Machine-learning estimates for real and hypothetical materials (not first-principles results).

ML-r2SCAN with HSE06 band edges run on orthorhombic CsZn2HP2O8 (#64), H_{i}, at the defect's most favorable μ limit (remark: further charges may be stable) finished: defect formation energy E^f for a mid-gap Fermi level = 1.11 eV
ML-r2SCAN meta-GGA run on Mg4Be4Si2GeP2Se7 (P-1) finished: directionally averaged lattice thermal conductivity κl at room temperature for a monoisotopic composition (Peierls–Boltzmann equation, r2SCAN) = 14.7 W/(m K)